Estimated by a model fitted to DFT

ML-HSE06 gives the nearest-neighbour pair of substitutional Li on the Hf site and one N atom in place of a host O atom in monoclinic HfO2 a reaction energy gain for Li_Hf(0) + N_O(+4) → Li_Hf–N_O(+4) of 4.06 eV.

ML-r2SCAN gives S migration by the interstitial mechanism in Si2N2O [Cmc21] (orthorhombic, charge +2) a migration energy of 0.95 eV.

estimated HSE06 predicts that La on the Al sublattice directly beside the O interstitial in wurtzite AlN (remark: shallow levels aren't counted) has a depth of the 0/-2 level below the CBM of 2.51 eV.

ML-HSE06 predicts that In at a site normally held by C immediately neighbouring a single B atom replacing Si in 3C-SiC (remark: shallow levels aren't counted) has a transition level above valence band (+2/+1) of 0.14 eV.

ML-r2SCAN gives the -5 state of Li on Al moving with a neighbouring V_Al in Al2O3 (corundum) a hopping barrier for long-range diffusion of 2.2 eV.

ML-HSE06 predicts that the 1NN complex of Al occupying one C site with one F atom in place of a host C atom in diamond (remark: shallow levels aren't counted) has a ε(+1/0) − E_V of 1.83 eV.

ML-predicted r2SCAN gives Sn atom at an interstitial site [+4] in garnet Y3Al5O12 a kinetic barrier to long-range diffusion of 1.64 eV.

surrogate HSE06 gives a Na interstitial beside interstitial Na in α-quartz SiO2 a binding energy of the pair in charge state 0 of 2.23 eV.